Machine-learning estimates, not calculations

ordered Hf0.5Zr0.5O2 [Pc, No. 7], defect pair of Fe at the Zr position and a Hf vacancy defect (Fe(Zr)–Vac(Hf)), chemically ordered alloy / estimated HSE06 hybrid DFT (remark: shallow levels aren't counted) / (−1/0) acceptor level above the valence band: 1.23 eV
baddeleyite-type HfO2, defect pair of La at the Hf position and an O-on-Hf antisite (La(Hf)–O(Hf)) / ML-estimated HSE06 hybrid DFT (remark: shallow levels aren't counted) / (−2/−1) double acceptor level above the valence band: 3.36 eV
θ-Al2O3, defect pair of Ga at the Al position and Zr at the Al position (Ga(Al)–Zr(Al)) / ML-HSE06 hybrid DFT (remark: shallow levels aren't counted) / (−1/0) acceptor level above the valence band: 5.65 eV